Surrogate-model predictions

cubic LaSe(100)/cubic CoAl(100) interface by ML-estimated r²SCAN+rVV10 => interface separation energy 3.08 J/m²
tetragonal HfSiS(001)/cubic SrMg(100) interface by ML-estimated r²SCAN+rVV10 => interface separation energy 1.1 J/m²